Estimated by a model fitted to DFT

1. c-Si, substitutional Pd on the Si site immediately neighbouring the O_i defect: ML-predicted HSE06 pair binding energy for a Fermi level at the conduction band's bottom 0.48 eV
2. 2H-WSe2 (P63/mmc), H at an interstitial site as a nearest neighbour of Zn occupying one W site: ML-predicted HSE06 (remark: shallow levels aren't counted) ε(-1/-3) − E_V 1.18 eV